Task: estimate the ML-r²SCAN+rVV10 with HSE06 band edges result for the tetragonal copper gallium diselenide (110)/hexagonal molybdenum diselenide (0001) interface.
Answer: VBM of the film relative to the substrate -0.23 eV

Task: estimate the ML-r2SCAN result for tetragonal ScTiCu (100) (space group P4/nmm).
Answer: E_ads(F) from r2SCAN -3.14 eV